# ML estimates

We ran ML-r2SCAN with hybrid band edges on amorphous Sc0.8B0.2O1.5 on 4H-SiC (remark: a learned potential made the glass; this method failed a lab check) and found that its conduction band discontinuity (Sc₀.₈B₀.₂O₁.₅ minus 4H-SiC) is 0.94 eV. When Cs₂Hg₂I₄Br₂·H₂O (Pc) is calculated with ML-r2SCAN+rVV10, the m_h* is 2.05 mₑ. When a LaPt₂ contact to α-Ga₂O₃(0001) is calculated with ML-r2SCAN with HSE06 band edges (remark: this method failed a lab check), the n-type barrier height is 0.49 eV. When In0.0625Al0.25Ga0.6875N/In0.25Al0.5625Ga0.1875N on GaN(0001) is calculated with ML-HSE06 + spin-orbit coupling (remark: this method failed a lab check), the ΔE_c (In₀.₂₅Al₀.₅₆₂₅Ga₀.₁₈₇₅N relative to In₀.₀₆₂₅Al₀.₂₅Ga₀.₆₈₇₅N) is -0.18 eV.